Output of a DFT surrogate for real and hypothetical materials.

Q: What does ML-r2SCAN meta-GGA give for Na₂MgTiPd₃S₆ [Fddd, orthorhombic]?
A: The phonon free energy F_ph(298 K) is -11 meV per atom.